Compound  Space group  System  Theory  Remark  Result
Cd1 F6 Si1  R-3  300 K  ML-DFT (r2SCAN)  -  heat-capacity-weighted anharmonic phonon linewidth as a percentage of frequency 4.25
Mg1 N2 Si1  I-42d  native N interstitial (Nᵢ), in the growth regime where the defect forms most readily  ML-r2SCAN with HSE06 band edges  further charges may be stable  defect formation energy of the +1 charge state for EF at the valence band edge 3.45 eV
K1 Ni6 Sc5  Cmmm  -  ML-DFT (r2SCAN)  -  interband ε2 averaged over 800–2500 nm 24.3
Al2 Fe1 Pt4 Si1  P4/mmm  -  ML-DFT (r2SCAN)  -  spin polarisation at the Fermi level -8 %
B4 Co1 Fe2 Nd1 S12  R32  -  ML-r2SCAN+U and HSE06  -  absolute hydrostatic piezoelectric constant dh 0.15 pC/N
Ti₃AlC₂(0001) on a Ti₃SiC₂(0001) substrate  -  -  ML-r2SCAN+rVV10  -  contact potential difference -0.26 eV
Ba5 Br1 Cr3 O9  C222₁  -  ML-DFT (r2SCAN)  -  polaron mass for electrons 6.4 m_e
Cu3 K1 Se2  C2/m  -  ML-r2SCAN+SOC  -  Eg (r2SCAN+SOC) 0.49 eV